Machine-learning estimates, not calculations

With ML-estimated r2SCAN+rVV10, we obtain for I4/mmm WSi2(001) on Pm-3m PdCu3(100) a work per unit area to separate the interface into two free surfaces of 3.91 J m⁻².
With ML-estimated r2SCAN+rVV10, we obtain for CaO2(001) grown on MgO(100) a work per unit area to separate the interface into two free surfaces of 0.46 J m⁻².
With ML-estimated r2SCAN+rVV10, we obtain for CuPd(110) on an OsB2(210) substrate (remark: this method has passed no lab check, and failed one on pairs that react) a reversible work per unit area to separate the interface into two free surfaces of 3.28 J m⁻².
With ML-estimated r2SCAN+rVV10, we obtain for Cu(111) grown on CdUO4(010) (remark: this method failed a lab check: work of separation) a work per unit area to separate the interface into two free surfaces of 1.15 J m⁻².
Calculations on TmAu(100) grown on Y2Ti2O7(100) with ML-estimated r2SCAN+rVV10 (remark: this method failed a lab check: work of separation) yield a work per unit area to separate the interface into two free surfaces of 2.13 J m⁻².
With ML-estimated r2SCAN+rVV10, we obtain for P6/mmm YCu5(0001) on I4/mmm VNi3(112) a work per unit area to separate the interface into two free surfaces of 4.17 J m⁻².
Calculations on Sc(0001) on K-ended KMgF3(001) (cubic perovskite structure) with ML-estimated r2SCAN+rVV10 (remark: this method failed a lab check: a work of adhesion's change between two substrates) yield a reversible work per unit area to separate the interface into two free surfaces of 0.59 J m⁻².
With ML-estimated r2SCAN+rVV10, we obtain for BaSb2O6(10-12) grown on BiOCl(001) a work per unit area to separate the interface into two free surfaces of 0.48 J m⁻².
Calculations on Hf3Si2(100) grown on CoSn(20-21) with ML-estimated r2SCAN+rVV10 yield a work per unit area to separate the interface into two free surfaces of 3.24 J m⁻².
Calculations on P-3m1 CaZn2As2(0001) on P-3m1 MgO2H2(0001) with ML-estimated r2SCAN+rVV10 yield a work per unit area to separate the interface into two free surfaces of 0.37 J m⁻².
With ML-estimated r2SCAN+rVV10, we obtain for NiSb(0001) grown on NiB(111) a work per unit area to separate the interface into two free surfaces of 3.31 J m⁻².
With ML-estimated r2SCAN+rVV10, we obtain for TaP(001) grown on CdTe(110) (remark: this method failed a lab check: work of separation) a work per unit area to separate the interface into two free surfaces of 2.08 J m⁻².
With ML-estimated r2SCAN+rVV10, we obtain for ScAlCO(01-12) grown on Bi2S3(100) a work per unit area to separate the interface into two free surfaces of 0.61 J m⁻².
With ML-estimated r2SCAN+rVV10, we obtain for MoP2(111) grown on Be(0001) a work per unit area to separate the interface into two free surfaces of 2.51 J m⁻².
Calculations on NbIr3(111) grown on NbSi2(0001) with ML-estimated r2SCAN+rVV10 yield a work per unit area to separate the interface into two free surfaces of 5.2 J m⁻².
Calculations on Pm-3m TiRu(110) on R-3c LaCuO3(01-12) with ML-estimated r2SCAN+rVV10 yield a work per unit area to separate the interface into two free surfaces of 6.56 J m⁻².